Estimates from a network trained on simulations for real and hypothetical materials.

[ML-r²SCAN with HSE06's shift] a-Ge₁₀Sb₇₁Te₁₉ (remark: a learned potential made the glass; this method failed a lab check): estimated Tauc band gap = 0.3 eV
[ML-r²SCAN with HSE06 band edges] cubic Mg1 Se2 in #205, point defect Br_Se (remark: further charges may be stable): (0/-1) charge transition level above the VBM = 1.4 eV
[ML-r2SCAN] amorphous SiO2/HfO2 with an oxide layer of Th, at 3.6×10¹⁴ cations/cm² (remark: a learned potential made the glass; this method failed a lab check; the HfO2 is largely crystalline): ΔVT = -0.41 V
[ML-r²SCAN with HSE06 band edges] hexagonal Fe1 O3 P1 Sr3 in #194, point defect P_Fe, in the growth limit that most favours this defect (remark: further charges may be stable): midgap formation energy = 1.5 eV
[ML-r2SCAN] monoclinic In1 La4 Nb4 Ru2 W3 in #6: heat of formation = -0.1 eV per atom
[ML-r²SCAN+rVV10 with HSE06 band edges] Nd₂O₃(0001) (P-3m1) deposited on BaPdS₂(110) (Cmcm), coincidence cell 2 (remark: 4f levels left out): valence band lineup (Nd₂O₃ measured from BaPdS₂) = -1.8 eV
[ML-r²SCAN+U] orthorhombic Au2 O7 Sr2 in #43: electron effective mass = 3 m0
[ML-r²SCAN+rVV10] Cu(001)/LaScO₃(001) interface (remark: this method failed a lab check): work of separation = 1.3 J m-2